None of the values below was calculated or measured; each is a machine-learned estimate of what the named method would yield. Some random noise has been added.

Turning to TiN(001) deposited over 0.25 ML of Si on Ta2C(01-12) (anti-CdI2 type) (remark: not checked against measurements), the surrogate r2SCAN meta-GGA relaxed adhesion energy (work per area to split the interface, minimized over which surface keeps the impurity) amounts to 0.8 J/m2.
As for a single N atom replacing Si at the interface of Si(111) with an overlayer of Nb3In (remark: an idealized interface), the interface segregation energy (lowest-energy interface site minus semiconductor bulk site) with surrogate r2SCAN meta-GGA comes out at -3.2 eV.
In surrogate HSE06 hybrid DFT, the binding energy (neutral pair from neutral constituents, positive means attraction) associated with a Cl interstitial neighboring a Nb substitutional on Cd in cubic cadmium(II) telluride is about 2.3 eV.
Property: segregation energy (dopant energy at the best interface site minus that inside the semiconductor); system: an extra Co atom between lattice sites at the Pt/Ge(111) interface (remark: an idealized interface); surrogate r2SCAN meta-GGA value: about -1.9 eV.
This section concerns Ga(010) in contact with ZrO2(110) (polar orthorhombic hafnia structure) across an interface containing H impurities at 1.2e15 cm⁻² (remark: not checked against measurements), whose relaxed interfacial work of separation in surrogate r2SCAN meta-GGA is 0.2 J/m2.
The surrogate HSE06 hybrid DFT binding energy of the complex (neutral pair from neutral constituents, > 0 is attractive) for the complex formed by vanadium at an interstitial site and tin at the silicon position in quartz (SiO$_2$) (P3$_2$21) is about 3.2 eV.
For substitutional B at the junction of WNi4 and Si(110) (remark: an idealized interface), the segregation energy (negative when the best interface site is more stable than a site inside the semiconductor) at the surrogate r2SCAN meta-GGA level of theory is about -1.2 eV.
With exchange and correlation described by surrogate r2SCAN meta-GGA, the interfacial work of separation for a film of Pt(001) on Sr-terminated SrHfO3(101) (orthorhombic perovskite type) with 1.2e15 atoms/cm² of Si at the interface (remark: not checked against measurements) is 1.2 J/m2.
The interfacial work of separation obtained with surrogate r2SCAN meta-GGA for Sb(0001) in contact with RuB2(110) (ruthenium diboride type) across an interface containing 1.1e15 C atoms per square centimetre (remark: not checked against measurements) is 0.16 J/m2.
